ML estimates (not first-principles results).

ML-r²SCAN+rVV10 run on KSmSe2 (R-3m) (remark: without LO-TO splitting) finished: maximum zone-center phonon frequency (no LO-TO splitting) = 181 1/cm
ML-r²SCAN+rVV10 run on Ge0.19As0.11Te0.26S0.44 glass (remark: a learned potential made the glass) finished: formation energy = -0.12 eV/atom